Values estimated by a neural network for possibly hypothetical materials (not simulated directly).

ZnAl₂TiN₄ (I4̄2m), (100) slab, from the bulk band edges | ML-DFT-r2SCAN | ionization energy: 5.7 eV
Sr₂LuGaTe₅ (Cmc2₁) | ML-DFT-r2SCAN | shear modulus: 18 GPa